Estimates, from a fitted model

Columns: ML-estimated energy gap [eV]; ML-estimated formation enthalpy [eV/at.]; ML-estimated average volume per atom [Å³ per atom]
CdAlPS | 2.7 -0.81 22.2
Na1.6Cs0.4Te | 2.6 -1.11 35.7
Li3InP2 | 1.8 -0.71 17.66
Cu0.25Ag0.25GeSn1.75S4 | 1.7 -0.42 23.6
Au2ZnO3F2 | 2.2 -0.89 12.75
As2H6O10Zr | 5.3 -1.63 11.15
AgPrSe2 | 1.6 -1.41 25.2
La0.96Gd0.04CaSeO | 1.7 -2.85 21.5
Al0.9Ga0.1As0.559Sb0.441 | 1.6 -0.42 25.3
AgAlMg2Te4 | 2.4 -0.73 31.1
CsTi0.79Te1.21O6 | 3.0 -1.98 15.47
TlTm0.99Gd0.01Te2 | 1.0 -1.12 33.1
SnH6C2Se | 3.3 -0.06 13.84
Co2SrO4 | 1.4 -1.88 11.84
Nb3CsSe2O12 | 3.5 -2.16 15.40
IrO0.15S2.85Cl11 (#14) | 2.2 -0.43 26.3
Mg0.02Ni0.98Br2 | 2.9 -0.75 24.3
CaNiO2 | 2.7 -2.24 11.53
K5HfAs2.4P0.6 (#14) | 1.1 -0.69 32.3
BiLi0.8H1.2BrO5 | 3.7 -0.82 13.31
MgNaP | 1.9 -0.77 21.4
Al0.02In0.98As | 0.44 -0.30 27.8
SnNb2Se2S4 | 0.8 -0.87 21.8
Tl0.98Rb0.02In5S8 | 2.0 -0.73 23.1